## FeMnBiCaO$_{5}$ in P4/nmm
ML-r²SCAN results
site magnetic moment (max.): 3.70 μB

## Cu$_{2}$PbSe$_{4}$ in P4$_{2}$/mmc
ML-r²SCAN results
site magnetic moment (max.): 0.154 μB